MgIn$_2$GeAs$_4$ [I-42m, #121] | ML-r²SCAN+rVV10 (remark: without LO-TO splitting) | maximum zone-center phonon frequency (no LO-TO splitting): 298 1/cm